Rough figures, taken from calculations and perturbed at random

* α-quartz O₂Si, fluorine-fluorine pair (FO–FO): approximate HSE06 binding energy (positive if they attract) (Fermi level at the valence band's top) -0.27 eV
* 2H-MoS₂ (P6₃/mmc, hexagonal), vacancy-phosphorus pair (VMo–PS): approximate HSE06 (remark: P_S–v_Mo(-3) may not be converged; P_S–v_Mo can rearrange into a lower defect) transition level above valence band (-2/-3) 0.88 eV
* monoclinic HfO2 (P21/c), Al on Hf's site next to Ta on Hf's site: approximate HSE06 (remark: the host may rearrange around Al_Hf–Ta_Hf(+2); the host may rearrange around Al_Hf(+1)) binding energy (positive if they attract) (Al_Hf(+1) + Ta_Hf(+1) → Al_Hf–Ta_Hf(+2)) -0.35 eV
* rhombohedral AlLaO₃, hydrogen-nitrogen pair (Hᵢ–N_O): approximate HSE06 (remark: the host may rearrange around N_O–H_i(+2)) transition level below conduction band (+4/+2) 3.87 eV
* CTa (Fm3̄m, cubic), diffusion of the Pd_Ta-V_Ta complex, rock-salt: approximate r2SCAN (remark: The lowest form has the vacancy as far from the guest as the definition allows, so they may repel, and be kept together only by the definition) migration barrier (in all three dimensions) 4.22 eV
* zinc-blende InP (F-43m), Be on In's site next to O on P's site: approximate HSE06 binding energy (positive if they attract) (Be_In(-1) + O_P(+1) → Be_In–O_P(0)) 0.86 eV
* monoclinic O₂Zr, niobium-hafnium pair (NbZr–HfZr): approximate HSE06 binding energy (positive if they attract) (Hf_Zr(0) + Nb_Zr(+1) → Hf_Zr–Nb_Zr(+1)) 0.44 eV
* CaF2 (Fm-3m), As migration by the interstitial mechanism, fluorite-type, charge +3: approximate HSE06 (remark: 3 of the search's elastic bands or relaxations gave no result, which could hide a lower path; r2SCAN's barrier changed by -0.37 eV from the smaller supercell to the larger, so it may not be converged in the cell's size; The lowest form's or the saddle's largest moves, in the smaller cell and then in HSE06, add up to over 0.8 Å, so HSE06's value is less sure) migration barrier (in all three dimensions) 2.17 eV
* CSi (P6₃mc, hexagonal), aluminum interstitial migration, 4H, 3+ charge state: approximate r2SCAN migration barrier (within the (0 0 1) plane) 2.43 eV
* HfO₄Si (I4₁/amd, tetragonal), vacancy-boron pair (VO–BSi): approximate HSE06 binding energy (positive if they attract) (B_Si(0) + v_O(+2) → B_Si–v_O(+2)) 1.7 eV
* beta-Ga₂O₃, oxygen-germanium pair (Oᵢ–Ge_Ga): approximate HSE06 binding energy (positive if they attract) (Fermi level at the conduction band's bottom) 0.67 eV
* zinc-blende AlAs (F-43m), Be on Al's site next to Si on Al's site: approximate HSE06 binding energy (positive if they attract) (Be_Al(-1) + Si_Al(+1) → Be_Al–Si_Al(0)) 0.32 eV
* cubic AsB, boron monovacancy (VB): approximate HSE06 (remark: at or just beyond a band edge in HSE06) transition level above valence band (+1/0) 0.07 eV
* wurtzite BeO (P63mc), B on Be's site next to Li on Be's site: approximate HSE06 (remark: some electrons of B_Be–Li_Be(-4) may be the host's own; B_Be–Li_Be(-4) may not be converged) transition level above valence band (-2/-4) 9.18 eV
* TeZn, nitrogen interstitial migration, 1- charge state: approximate r2SCAN (remark: The final single points moved r2SCAN's barrier by +0.13 eV, so it depends on the k-points, or on which electronic state a run finds) migration barrier (in all three dimensions) 0.85 eV
* BN (F4̄3m, cubic), diffusion of the Ti_B-V_B complex, zinc-blende, 2- charge state: approximate r2SCAN migration barrier (in all three dimensions) 5.02 eV
* wurtzite AlN (P63mc), Y on Al's site next to a vacancy of N: approximate HSE06 transition level above valence band (-1/-2) 4.48 eV
* In₂O₃ (Ia3̄, cubic), diffusion of the Cl_O-V_O complex, bixbyite, 3+ charge state: approximate r2SCAN migration barrier (in all three dimensions) 2.2 eV
* HfO₄Zr (Pc, monoclinic), yttrium-titanium pair (YZr–TiHf), an ordered alloy: approximate HSE06 binding energy (positive if they attract) (Ti_Hf(-2) + Y_Zr(-1) → Ti_Hf–Y_Zr(-3)) 0.24 eV
* zinc-blende GaAs (F-43m), O on As's site next to interstitial H: approximate HSE06 binding energy (positive if they attract) (between neutral defects) 2.58 eV
* MgO, nitrogen-lithium pair (NO–LiMg): approximate HSE06 binding energy (positive if they attract) (Li_Mg(-1) + N_O(0) → Li_Mg–N_O(-1)) 0.16 eV
* Si, tellurium-gold pair (TeSi–AuSi): approximate HSE06 transition level above valence band (+1/0) 0.44 eV
* LiO₃Ta (R3c, rhombohedral), gold interstitial migration, rhombohedral, 3+ charge state: approximate HSE06 migration barrier (in all three dimensions) 2.09 eV
* zinc-blende GeSi, boron-arsenic pair (BSi–AsSi), an ordered alloy: approximate HSE06 (remark: As_Si–B_Si(0) can rearrange into a lower defect; B_Si(-1) can rearrange into a lower defect) binding energy (positive if they attract) (Fermi level at the valence band's top) 0.13 eV